Values estimated by a neural network for real and hypothetical materials (not calculations):

HfSn2F8 (C2/c) / ML-r2SCAN+rVV10 / net magnetization 0.000 μB/atom